NaMgScTeSe2 in R-3m, (01-12) surface by ML-r2SCAN+rVV10 => ionization energy 4.9 eV
K₂NaTlF₆ in Fm3̄m, (100)-oriented surface by ML-DFT-r2SCAN => ionization energy 7.2 eV